Calculated results with some random noise added

We ran approximate HSE06 on the N_O-N_O pair in α-Al2O3 and found that its fixed-charge binding energy for N_O(0) + N_O(0) → N_O–N_O(0) is 1.23 eV.
We ran approximate HSE06 on the Mg_Zr-Y_Zr pair in monoclinic ZrO2 (P21/c) and found that its stabilization energy of the pair in Mg_Zr(0) + Y_Zr(-1) → Mg_Zr–Y_Zr(-1) is 0.12 eV.
We ran approximate HSE06 on a complex of Be in place of one Al atom and C on the N site in wurtzite AlN (P63mc) and found that its binding energy for E_F pinned at the conduction band's bottom is -1.07 eV.
When Ge on Si's site next to Ge on Si's site in 4H-SiC (P63mc) is calculated with approximate HSE06, the binding energy (positive if they attract) (between neutral defects) is -0.02 eV.
We ran approximate HSE06 on Ta on the Hf sublattice with H at an interstitial site as its nearest neighbour in polar orthorhombic HfO2 and found that its binding energy of the -1 complex is 0.24 eV.
We ran approximate HSE06 on P at a site normally held by Si in the first coordination shell of As at a site normally held by Si in diamond cubic Si and found that its binding energy in the neutral charge state is 0.08 eV.
We ran approximate HSE06 on Mg occupying one Hf site immediately neighbouring Sc occupying one Hf site in HfZrO4 (Pc) (an ordered alloy) (remark: the host may rearrange around Mg_Hf–Sc_Hf(0); the host may rearrange around Mg_Hf(+1); a lower state of Mg_Hf(+1) may be missing) and found that its energy lowering upon pairing, Mg_Hf(+1) + Sc_Hf(-1) → Mg_Hf–Sc_Hf(0) is 1.24 eV.
When F on O's site next to Si on Y's site in cubic Y2O3 is calculated with approximate HSE06, the binding energy (positive if they attract) (F_O(+1) + Si_Y(+2) → F_O–Si_Y(+3)) is -0.31 eV.